Estimates for ideal, clean interfaces

Q: What does estimated r2SCAN+rVV10 give for NbO(110) deposited on Mo₃B₂(201)?
A: The work of separation is 3.28 J/m².

Q: What does estimated r2SCAN+rVV10 give for Pd₂Si(101̄0) deposited on LaMg₃(100)?
A: The work of separation is 2.89 J/m².